ML estimates for possibly hypothetical materials (not simulated directly):

[ML-r2SCAN+rVV10] amorphous In49Ag30Sn21 oxide (remark: a learned potential made the glass): volumetric mass density = 7.03 g/cm³
[ML-r2SCAN+rVV10] Ti0.72Nb0.25Hf0.03O2.125 glass (remark: a learned potential made the glass): volumetric mass density = 4.31 g/cm³
[ML-r2SCAN+rVV10 with HSE06 band edges] fcc Cu(111) contact on trigonal BaMg2Sb2(0001) (remark: this method failed a lab check): Ec − EF at the interface = 0.29 eV
[ML-r2SCAN+U] triclinic Ga9Sc10O24 (P-1): shear modulus = 57 GPa